compound & space group & method & remark & estimated band gap Eg [eV] \\
\hline
CH4CoPO4·H2O & Pmn21 & ML-HSE06 hybrid DFT & - & 4.99 \\
Y2Rh4Sn3 & P1 & ML-HSE06 hybrid DFT & - & 0.00 \\
Li2LaTcN4 & Pmn21 & ML-HSE06 hybrid DFT & - & 2.92 \\
YZnB5O10 & P21/c & ML-DD-RSH-CAM & - & 9.38 \\
niobium oxynitride & P21/c & ML-HSE06 hybrid DFT & - & 2.72 \\
Fr3NaLiTl6F23 & Pbcm & ML-GW (G0W0 from r2SCAN) & - & 5.46 \\
RaGa(BO3)F2 & P-62c & ML-HSE06 hybrid DFT & - & 7.02 \\
Sr2PdCuSb2 & P-6m2 & ML-HSE06 hybrid DFT & - & 0.00 \\
KRb2Tb5Cu2Br15 & P-4m2 & ML-HSE06 hybrid DFT & 4f levels left out & 0.03 \\
Cs3YAg5MoCl16 & C2/m & ML-HSE06 hybrid DFT & - & 0.05 \\
Ba3Nd2O6 & P42/mnm & ML-HSE06 hybrid DFT & 4f levels left out & 4.04 \\
ordered CsCdIn0.5Al0.5S3 & C2 & ML-HSE06 hybrid DFT & - & 3.32 \\